Properties predicted by machine learning for materials that may not exist.

Sc-Pt-Zn compound Sc$_3$Pt$_2$Zn (space group Pnma, orthorhombic) / ML-r2SCAN meta-GGA / cohesive energy with spin-orbit coupling 4.97 eV/atom
zinc magnesium platinum oxide ZnMgPtO$_4$ (space group Imma, orthorhombic) / ML-r2SCAN meta-GGA / cohesive energy with spin-orbit coupling 4.44 eV/atom
Re-Ir-Al compound ReIrAl$_3$ (space group P3m1, trigonal) / ML-r2SCAN meta-GGA / cohesive energy with spin-orbit coupling 5.43 eV/atom
Ba2Y2Cu4Sb6Pd (space group P1) / ML-r2SCAN+rVV10 / cohesive energy with spin-orbit coupling 4.11 eV/atom
Co-Ni-Pd compound CoNiPd (space group C2, monoclinic) / ML-r2SCAN meta-GGA / cohesive energy with spin-orbit coupling 4.42 eV/atom
Ba-Pt-Cu-Al compound Ba$_2$Pt$_3$CuAl$_4$ (space group P$\bar{4}$m2, tetragonal) / ML-r2SCAN meta-GGA / cohesive energy with spin-orbit coupling 4.54 eV/atom
Au4CoIr (space group P4/mmm) / ML-r2SCAN meta-GGA / cohesive energy with spin-orbit coupling 4.07 eV/atom
Sr2Pt4Ga3Ge (space group P-4m2) / ML-r2SCAN meta-GGA / cohesive energy with spin-orbit coupling 4.51 eV/atom
HfTi$_3$ON$_3$ (space group Pm$\bar{3}$m, cubic) / ML-r2SCAN meta-GGA / cohesive energy with spin-orbit coupling 6.72 eV/atom
La-Pt-Au compound La$_2$PtAu (space group C222, orthorhombic) / ML-r2SCAN meta-GGA / cohesive energy with spin-orbit coupling 5.20 eV/atom
Au-In-Cu compound Au$_3$In$_2$Cu$_2$ (space group C2/m, monoclinic) / ML-r2SCAN meta-GGA / cohesive energy with spin-orbit coupling 3.39 eV/atom
Rb₂IrCl₂F₄ (space group #139) / ML-r2SCAN+rVV10 / cohesive energy with spin-orbit coupling 3.76 eV/atom
W-Mo-In compound WMo$_2$In$_5$ (space group P2/m, monoclinic) / ML-r2SCAN meta-GGA / cohesive energy with spin-orbit coupling 3.65 eV/atom
barium gallium telluride BaGa$_2$Te$_4$ (space group I422, tetragonal) / ML-r2SCAN+rVV10 / cohesive energy with spin-orbit coupling 3.36 eV/atom
Rb$_6$Y$_2$Co$_4$Te$_9$S$_3$ (space group Pmc2$_1$, orthorhombic) / ML-r2SCAN+rVV10 / cohesive energy with spin-orbit coupling 3.60 eV/atom
Re2PdIr6 (space group P-1) / ML-r2SCAN meta-GGA / cohesive energy with spin-orbit coupling 6.43 eV/atom
Co2TeSeF2 (space group Pmm2) / ML-r2SCAN+rVV10 / cohesive energy with spin-orbit coupling 3.76 eV/atom
calcium iridium nickel carbide Ca$_2$IrNiC (space group P4/mmm, tetragonal) / ML-r2SCAN meta-GGA / cohesive energy with spin-orbit coupling 4.80 eV/atom
Ni-Rh-Pt compound Ni$_3$Rh$_3$Pt$_2$ (space group Pmmm, orthorhombic) / ML-r2SCAN meta-GGA / cohesive energy with spin-orbit coupling 5.02 eV/atom
Au$_2$SiS$_3$ (space group Imm2, orthorhombic) / ML-r2SCAN+rVV10 / cohesive energy with spin-orbit coupling 3.86 eV/atom
NbCrIr2 (space group P4/mmm) / ML-r2SCAN meta-GGA / cohesive energy with spin-orbit coupling 6.21 eV/atom
calcium dysprosium tin oxide Ca$_2$Dy$_2$Sn$_3$O$_{11}$ (space group C2/m, monoclinic) / ML-r2SCAN meta-GGA / cohesive energy with spin-orbit coupling 5.68 eV/atom
lanthanum osmium palladium boride La$_2$Os$_3$Pd$_2$B$_4$ (space group Fmmm, orthorhombic) / ML-r2SCAN meta-GGA / cohesive energy with spin-orbit coupling 6.29 eV/atom
K$_3$ReBr$_2$(CGe)$_4$ (space group P$\bar{1}$, triclinic) / ML-r2SCAN meta-GGA / cohesive energy with spin-orbit coupling 4.43 eV/atom
Ag2BSbS4 (space group P1) / ML-r2SCAN meta-GGA / cohesive energy with spin-orbit coupling 3.53 eV/atom
Sr$_4$Y$_3$Sc$_9$Bi$_3$As$_9$ (space group P4/mmm, tetragonal) / ML-r2SCAN meta-GGA / cohesive energy with spin-orbit coupling 4.38 eV/atom
strontium gold magnesium phosphide Sr$_3$Au$_2$Mg$_2$P$_4$ (space group P$\bar{3}$m1, trigonal) / ML-r2SCAN meta-GGA / cohesive energy with spin-orbit coupling 3.74 eV/atom
SiAgGe$_3$AsP$_3$Au$_3$ (space group P6$_3$mc, hexagonal) / ML-r2SCAN+rVV10 / cohesive energy with spin-orbit coupling 3.76 eV/atom
hafnium indium sodium carbide Hf$_4$InNaC$_2$ (space group P4/m, tetragonal) / ML-r2SCAN meta-GGA / cohesive energy with spin-orbit coupling 5.93 eV/atom
TlAlSe4 (space group C2/c) / ML-r2SCAN+rVV10 / cohesive energy with spin-orbit coupling 3.11 eV/atom
Ta₄AgN₃ (space group #194) / ML-r2SCAN meta-GGA / cohesive energy with spin-orbit coupling 6.83 eV/atom
YZn2Pt (space group P4/mmm) / ML-r2SCAN meta-GGA / cohesive energy with spin-orbit coupling 3.69 eV/atom